| Compound | Symmetry | Case | Method | Remark | Result |
|---|---|---|---|---|---|
| ScAuTe₃ | Pbam | - | ML-r2SCAN+rVV10 | - | bulk elastic modulus 31 GPa |
| BeBa₉Sb₆P₁₄ | Pmc2₁ | - | ML-r2SCAN | - | average electron effective mass 0.7 mₑ |
| SnAg₈BaSeS₆ | I222 | - | ML-r2SCAN+rVV10 | without LO-TO splitting | highest Γ-point phonon frequency 343 cm-1 |
| Ir₂PtNaO₆ | Cmmm | - | ML-r2SCAN | - | bulk elastic modulus 219 GPa |
| Ge₂₆Si₉As₂₈S₃₇ glass (at.%) | - | - | ML-r2SCAN+D3 | a learned potential made the glass | formation energy -0.2 eV atom⁻¹ |
| Pd₈Mn₂Si | Immm | - | ML-r2SCAN | - | modulus of elasticity in shear 52 GPa |
| La(001)/Sb₂O₃(100) interface | - | - | ML-r2SCAN+rVV10 | this method failed a lab check | interfacial work of separation 1.4 J/m2 |
| ScAgSe₂ | P3̄m1 | antimony-on-selenium substitution (Sb_Se) | ML-r2SCAN with HSE06 band edges | further charges may be stable | acceptor ionization energy (0/-1) 0.3 eV |
| GaNi₂Ba₂ | R3̄ | - | ML-r2SCAN | - | modulus of elasticity in shear 11 GPa |
| In₀.₄₃₇₅Al₀.₂₅Ga₀.₃₁₂₅P/Zn₀.₁₈₇₅Mg₀.₈₁₂₅S₀.₃₁₂₅Se₀.₆₈₇₅ heterojunction (substrate: In₀.₆₂₅Al₀.₃₇₅P(001)) | - | - | ML-HSE06+SOC | this method failed a lab check | barrier height for holes going from In₀.₄₃₇₅Al₀.₂₅Ga₀.₃₁₂₅P to Zn₀.₁₈₇₅Mg₀.₈₁₂₅S₀.₃₁₂₅Se₀.₆₈₇₅ 1.2 eV |
| Ag3TaS4 | Pmn21 | Ta vacancy, in the growth that favours it most | ML-r2SCAN with HSE06 band edges | further charges may be stable | energy of defect formation with the Fermi level at the gap centre 2.1 eV |
| Fm-3m CaF2(110) on P213 ZrOS(110) | - | - | ML-r2SCAN+rVV10 with HSE06 band edges | - | barrier height for holes going from CaF₂ to ZrOS -4.0 eV |
| KTa₀.₇₅Nb₀.₂₅O₃/PbTiO₃ heterojunction (substrate: La₀.₅Bi₀.₅GaO₃(001)) | - | - | an ML model of a dielectric-dependent hybrid+SOC | this method failed a lab check | barrier height for holes going from KTa₀.₇₅Nb₀.₂₅O₃ to PbTiO₃ -1.3 eV |
| strontium selenite (SrSeO₃) | P2₁/m | sodium-on-strontium substitution (Na_Sr) | ML-r2SCAN with HSE06 band edges | further charges may be stable | acceptor ionization energy (0/-1) 1.1 eV |
| amorphous Zr86Pb8N6 oxide | - | - | ML-r2SCAN+rVV10 | a learned potential made the glass | formation energy -3.5 eV atom⁻¹ |
| Al₂O₃–Ta₂O₅–La₂O₃ glass (53 mol% Al₂O₃, 24 mol% Ta₂O₅, 23 mol% La₂O₃) | - | - | an ML model of a learned potential | - | mass per unit volume 5.4 g cm⁻³ |
| RaPo | Fm-3m | - | ML-r2SCAN | - | modulus of elasticity in shear 14 GPa |
| Ir₃Zr₂MgSb₃ | C2/c | - | ML-r2SCAN | - | hole effective mass mp* 0.9 mₑ |
| Ca3MgSe4 | Pm-3m | - | ML-r2SCAN+rVV10 | without LO-TO splitting | highest Γ-point phonon frequency 221 cm-1 |
| (101)-oriented CrLi₇N₄ surface | P1̄ | - | ML-RPBE | - | E_ads(N) from RPBE 0.9 eV |
| CuAu(101)/Na₂O(110) interface | - | - | ML-r2SCAN+rVV10 with HSE06 band edges | - | n-type Schottky barrier 1.2 eV |
| Hf₂Ni/AlGaN₂(101̄0) metal-semiconductor junction | - | - | ML-r2SCAN with HSE06 band edges | this method failed a lab check | n-type Schottky barrier 1.4 eV |
| NiCaO₂ | R3̄m | calcium self-interstitial (Caᵢ) | ML-HSE06 | further charges may be stable | (+1/0) charge transition level above the VBM 4.0 eV |
| SiO₂–Y₂O₃–Al₂O₃ glass (71 mol% SiO₂, 23.9 mol% Y₂O₃, 5.2 mol% Al₂O₃) | - | - | an ML model of a learned potential | - | mass per unit volume 3.4 g cm⁻³ |